Surrogate-model predictions

compound, functional, remark, result
Pbcn Mo2C(010) on P63/mmc LiO(0001), ML-predicted r²SCAN+rVV10, this method failed a lab check: work of separation, work per unit area to separate the interface into two free surfaces 3.23 J m⁻²
R3c BiFeO3(11-20) on F-43m GaP(110), ML-predicted r²SCAN+rVV10, -, work per unit area to separate the interface into two free surfaces 1.57 J m⁻²
R-3m RbTmS2(10-14) on F-43m BeTe(110), ML-predicted r²SCAN+rVV10, -, work per unit area to separate the interface into two free surfaces 0.46 J m⁻²
tetragonal MnIr(112) grown on MgCu2-type HfMo2(110), ML-predicted r²SCAN+rVV10, -, work per unit area to separate the interface into two free surfaces 5 J m⁻²
orthorhombic Zn2SnO4(001) [spinel (100)] grown on cubic NbRuSb(100), ML-predicted r²SCAN+rVV10, -, work per unit area to separate the interface into two free surfaces 1.89 J m⁻²
cubic Rb2SnCl6(111) grown on β-Zr2N2S(0001), ML-predicted r²SCAN+rVV10, -, work per unit area to separate the interface into two free surfaces 0.38 J m⁻²
Pm-3m TlCl(100) on C2/c BiO2(100), ML-predicted r²SCAN+rVV10, -, work per unit area to separate the interface into two free surfaces 0.8 J m⁻²
tetragonal Ti5Te4(100) grown on t-HfO2(100), ML-predicted r²SCAN+rVV10, this method failed a lab check: work of separation, work per unit area to separate the interface into two free surfaces 0.84 J m⁻²
film of La(111) on TiSi2(010) (C49 structure), ML-predicted r²SCAN+rVV10, "this method has passed no lab check, and failed one on pairs that react", reversible work per unit area to separate the interface into two free surfaces 2.7 J m⁻²
cubic TmAu(110) grown on tetragonal AgGaSe2(110), ML-predicted r²SCAN+rVV10, this method failed a lab check: work of separation, work per unit area to separate the interface into two free surfaces 1.65 J m⁻²
rhombohedral NiS(02-21) grown on face-centered cubic Pb(100), ML-predicted r²SCAN+rVV10, -, work per unit area to separate the interface into two free surfaces 1.06 J m⁻²
hexagonal AuSn(10-10) grown on orthorhombic Pd7Se4(110), ML-predicted r²SCAN+rVV10, -, work per unit area to separate the interface into two free surfaces 2.07 J m⁻²
cubic Cu3Au(100) grown on cubic GaN(110), ML-predicted r²SCAN+rVV10, this method failed a lab check: work of separation, work per unit area to separate the interface into two free surfaces 2.13 J m⁻²
I-42d CuAlS2(110) on F-43m HoNiSb(110), ML-predicted r²SCAN+rVV10, -, work per unit area to separate the interface into two free surfaces 1.2 J m⁻²
C49 ZrSi2(001) grown on trigonal PtSe2(0001), ML-predicted r²SCAN+rVV10, -, work per unit area to separate the interface into two free surfaces 0.84 J m⁻²
hexagonal Li3P(10-10) grown on orthorhombic GeS(100), ML-predicted r²SCAN+rVV10, -, work per unit area to separate the interface into two free surfaces 0.53 J m⁻²